ML-r2SCAN predicts that Pb/Pd site exchange in YPdPb (space group No. 216) (charge: 0) has a formation energy of a close antisite pair of 1.69 eV.

ML-r2SCAN predicts that Ni/Ru site exchange in RuNi (space group No. 221) (charge: 0) has a formation energy of a close antisite pair of 0.00 eV.

ML-r2SCAN predicts that Hf/W site exchange in Hf3W3N (space group No. 227) (charge: 0) has a formation energy of a close antisite pair of 1.33 eV.

ML-r2SCAN gives Ca/Ru site exchange in CaRuSn (space group No. 129) (charge: 0) a formation energy of a close antisite pair of 3.21 eV.